Approximate values: calculated results with some random noise added.

The approximate DFT-HSE06 result for the E_bind (Cl_{O}^••• + Hf_{Zr}^× -> (Cl_{O}-Hf_{Zr})^•••, isolated defects minus complex) of Hf at the Zr position next to Cl at the O position in monoclinic ZrO2 (remark: Cl_O–Hf_Zr(+3) has rearranged away from the named sites; the host may rearrange around Cl_O–Hf_Zr(+3); the host may rearrange around Cl_O(+3)) is 0.05 eV.
We report the approximate DFT-HSE06 E_bind (Fermi energy at the conduction band edge, isolated defects minus complex) for Cd on In's site next to S on P's site in zinc-blende InP (F-43m) as about 0.61 eV.
This section concerns a vacant O site next to Si at the Ge position in alpha-quartz GeO2, whose E_bind (Si_{Ge}^× + Va_{O}^× -> (Si_{Ge}-Va_{O})^×, isolated defects minus complex) in approximate DFT-HSE06 is about -1.3 eV.
For the E_bind (C_{Si}^× + P_{Si}^• -> (C_{Si}-P_{Si})^•, isolated defects minus complex) for P at the Si position next to C at the Si position in beta-Si3N4, the approximate DFT-r2SCAN value is 0.68 eV.
